Properties predicted by machine learning (not first-principles results):

Q: What does ML-r2SCAN meta-GGA give for Sr4Ga3BP4O4 in P-1 (remark: without LO-TO splitting)?
A: The highest-frequency Γ mode without LO–TO splitting is 1260 1/cm.

Q: What does ML-r2SCAN meta-GGA give for ordered NiHg0.5Cd0.5 in F222?
A: The estimated band gap is 0.00 eV.

Task: estimate the ML-r2SCAN+rVV10 result for Ti(0001) on TiO2(001) (anatase structure) (remark: this method failed a lab check).
Answer: ideal work of separation 3.39 J m-2

Q: What does ML-r2SCAN meta-GGA give for the (110) surface of Co2HfGe in Fm-3m?
A: The E_surf is 2.07 J m-2.